Estimates from a network trained on simulations for real and hypothetical materials.

Compound	Method	Remark	Work of separation [J/m²]
P4/mmm TiAl(110) on Cmce Bi2TeO6(010)	ML-r²SCAN+rVV10	this method failed a lab check	4.37
cubic FeNi3(100) on a tetragonal Na2HgO2(001) substrate	ML-r²SCAN+rVV10	this method failed a lab check	1.58
tetragonal WSi2(001) on a cubic LaPb3(100) substrate	ML-r²SCAN+rVV10	this method failed a lab check	2.23
trigonal Ti2O(01-11) on a rhombohedral Ba2BiSbO6(10-11) substrate	ML-r²SCAN+rVV10	this method failed a lab check	2.25
Pm-3m BaNbO3(100) on I4/mmm Sr4As2O(101), fit 3	ML-r²SCAN+rVV10	this method failed a lab check	1.44
hexagonal SrIn2P2(0001) on an orthorhombic SrSi6N8(100) substrate	ML-r²SCAN+rVV10	this method failed a lab check	1.90
tetragonal NbP(001) on a rhombohedral LiCoO2(10-14) substrate	ML-r²SCAN+rVV10	this method failed a lab check	3.16
cubic SrCl2(111) on an orthorhombic CuSbS2(001) substrate	ML-r²SCAN+rVV10	this method failed a lab check	0.27
cubic Ir(100) on a hexagonal AlN(11-20) substrate	ML-r²SCAN+rVV10	this method failed a lab check	3.17
I4/m Nb4N5(100) on R-3c GaF3(0001)	ML-r²SCAN+rVV10	this method failed a lab check	2.04
fluorite CaF2(111) on a trigonal CaCd2Sb2(0001) substrate	ML-r²SCAN+rVV10	this method failed a lab check	0.35
hexagonal HfB2(10-11) on an orthorhombic GeAsSe(001) substrate	ML-r²SCAN+rVV10	this method failed a lab check	1.06
Pnma SrRuO3(010) on F-43m GaP(110), fit 2	ML-r²SCAN+rVV10	this method failed a lab check	1.64
Im-3m Ta(100) on Cmcm CaPtO3(001)	ML-r²SCAN+rVV10	this method failed a lab check	5.91
chalcopyrite CuBS2(103) on a kesterite Cu2ZnSnS4(001) substrate, coincidence cell 2	ML-r²SCAN+rVV10	this method failed a lab check	1.02
hexagonal MoC(10-11) on a rhombohedral MgB9N(0001) substrate	ML-r²SCAN+rVV10	this method failed a lab check	3.74
cubic Nb3Sn(100) on a perovskite LaRhO3(100) substrate, coincidence cell 2	ML-r²SCAN+rVV10	this method failed a lab check	4.16
fcc Al(110) on an orthorhombic PdSe2(001) substrate	ML-r²SCAN+rVV10	this method failed a lab check	0.98
δ-NbN(100) on a hexagonal Cd(0001) substrate	ML-r²SCAN+rVV10	this method failed a lab check	1.07
orthorhombic CsS(101) on a cubic VN(100) substrate	ML-r²SCAN+rVV10	this method failed a lab check	0.41
rhombohedral Bi(0001) on an orthorhombic SrSn(010) substrate	ML-r²SCAN+rVV10	this method failed a lab check	0.73
Cmc21 WP2(010) on P63/mmc MoTe2(0001)	ML-r²SCAN+rVV10	this method failed a lab check	0.37
P63/mcm Sc5Ge3(0001) on P63/mmc CaIn2P2(0001)	ML-r²SCAN+rVV10	this method failed a lab check	2.35
marcasite-type CuSe2(010) on a brownmillerite-type Ca2Al2O5(110) substrate	ML-r²SCAN+rVV10	this method failed a lab check	0.58
rhombohedral NaRhO2(0001) on a cubic CsBr(110) substrate	ML-r²SCAN+rVV10	this method failed a lab check	0.63
orthorhombic Y4C5(010) on a cubic InSb(111)A substrate	ML-r²SCAN+rVV10	this method failed a lab check	1.85
brownmillerite Ba2In2O5(100) on an orthorhombic OsAs2(101) substrate	ML-r²SCAN+rVV10	this method failed a lab check	2.17
tetragonal CaO2(001) on a cubic CsH(100) substrate	ML-r²SCAN+rVV10	this method failed a lab check	0.40
trigonal TiSe2(0001) on a rhombohedral SbI3(10-11) substrate	ML-r²SCAN+rVV10	this method failed a lab check	0.17
orthorhombic Al2TiO5(010) on a cubic Lu2O3(110) substrate	ML-r²SCAN+rVV10	this method failed a lab check	1.62
tetragonal FePt(100) on a NbBi2(001) [C2/m] substrate, coincidence cell 3	ML-r²SCAN+rVV10	this method failed a lab check	3.57
Pm-3m NiAl(110) on Pnma La2TiO5(001), fit 2	ML-r²SCAN+rVV10	this method failed a lab check	1.32